# Neural-network predictions for real and hypothetical materials (not first-principles results)

1. Ba3O2Ga4 (space group No. 12): ML-r2SCAN reflectivity at 550 nm 37.2 %
2. Sb2Te2S (space group No. 166): ML-r²SCAN+rVV10 longitudinal speed of sound 3.16 km/s